According to ML-r²SCAN, PdSe (space group P42/m, tetragonal) has a total (electronic + ionic) dielectric constant of 24.
At the ML-r²SCAN level, KAlH4 (space group Pnma) shows a total (electronic + ionic) dielectric constant of 7.
At the ML-r2SCAN and r2SCAN+rVV10 level, NaPSr (space group P-62m, hexagonal) shows a total (electronic + ionic) dielectric constant of 15.
At the ML-r²SCAN level, MgBeS2 (space group Pna21) shows a total (electronic + ionic) dielectric constant of 7.
According to ML-r²SCAN, BiCdS4Si (space group P4/nnc, tetragonal) has a total (electronic + ionic) dielectric constant of 14.
At the ML-r²SCAN level, Fe2La7Li3O16 (space group P21/m, monoclinic) shows a total (electronic + ionic) dielectric constant of 32.
At the ML-r2SCANh level, Cs4Ba2Co4Cu2Te11 (space group Pmn21) shows a total (electronic + ionic) dielectric constant of 12.
According to ML-r²SCAN, RbBaSnTaO6 (space group Cmc21) has a total (electronic + ionic) dielectric constant of 24.
At the ML-r2SCAN and r2SCAN+rVV10 level, O2SY2 (space group Immm, orthorhombic) shows a total (electronic + ionic) dielectric constant of 13.
At the ML-r²SCAN level, P2Se6Sn2 (space group P21/c, monoclinic) shows a total (electronic + ionic) dielectric constant of 42.
According to ML-r²SCAN, BrClHf2N6Zn6 (space group Fm-3m, cubic) has a total (electronic + ionic) dielectric constant of 36.
At the ML-r2SCAN and r2SCAN+rVV10 level, O4SiSn2 (space group I41/amd, tetragonal) shows a total (electronic + ionic) dielectric constant of 17.
According to ML-r2SCAN+U and HSE06, Mn3O10Zn (space group P1, triclinic) has a total (electronic + ionic) dielectric constant of 9.
At the ML-r²SCAN level, GeLa2MoO8 (space group I-4, tetragonal) shows a total (electronic + ionic) dielectric constant of 17.
At the ML-r²SCAN level, O2Sc3Te4Y (space group C2, monoclinic) shows a total (electronic + ionic) dielectric constant of 23.
According to ML-r²SCAN, B31N32Ru (space group Imm2, orthorhombic) has a total (electronic + ionic) dielectric constant of 6.5.
At the ML-r2SCANh level, DyO3Sb (space group Pnma, orthorhombic) shows a total (electronic + ionic) dielectric constant of 18.
According to ML-r2SCANh, CdGa6GeMnS12 (space group C2/c, monoclinic) has a total (electronic + ionic) dielectric constant of 13.
At the ML-HSE level, Ca3MoO6 (space group P21/c, monoclinic) shows a total (electronic + ionic) dielectric constant of 29.
At the ML-r2SCAN and r2SCAN+rVV10 level, B2 BaSe shows a total (electronic + ionic) dielectric constant of 24.
At the ML-r2SCAN and r2SCAN+rVV10 level, Ag9GaSe7Te3Zn4 (space group P21, monoclinic) shows a total (electronic + ionic) dielectric constant of 12.
At the ML-r²SCAN level, BeGeN2 (space group Pna21) shows a total (electronic + ionic) dielectric constant of 9.
At the ML-r2SCAN and r2SCAN+rVV10 level, In2KPTe2 (space group P-4m2, tetragonal) shows a total (electronic + ionic) dielectric constant of 12.
At the ML-r2SCAN and r2SCAN+rVV10 level, As3Ba2CaCdNa (space group P21/c, monoclinic) shows a total (electronic + ionic) dielectric constant of 18.